(112)-oriented intermetallic MnCuAu5 surface (P4/mmm, No. 123) by ML-r²SCAN => WF 4.83 eV